Surrogate-model predictions

{"compound": "FeB (110) [Pnma]/SrCN₂ (112̄0) [R3̄m] junction", "method": "ML-r²SCAN+rVV10", "remark": "this method failed a lab check: work of separation", "work per unit area to separate the interface into two free surfaces [J/m^2]": 0.84}
{"compound": "MgPd (100) [Pm3̄m]/Pt (110) [Fm3̄m] junction", "method": "ML-r²SCAN+rVV10", "work per unit area to separate the interface into two free surfaces [J/m^2]": 4.09}
{"compound": "LaSn₃ (110) [Pm3̄m]/HfZrO₄ (001) [P1̄] [baddeleyite (001)] junction", "method": "ML-r²SCAN+rVV10", "remark": "this method failed a lab check: work of separation", "work per unit area to separate the interface into two free surfaces [J/m^2]": 1.03}
{"compound": "C (0001) [P6₃/mmc]/BiVO₄ (111̄) [C2/c] junction", "method": "ML-r²SCAN+rVV10", "remark": "this method failed a lab check: work of separation", "work per unit area to separate the interface into two free surfaces [J/m^2]": 0.34}